The point defect V_H in NH4FeBr3 (#1) was studied in ML-r2SCAN with HSE06 band edges (remark: further charges may be stable), where its transition level above valence band (+1/0) equals 0.77 eV.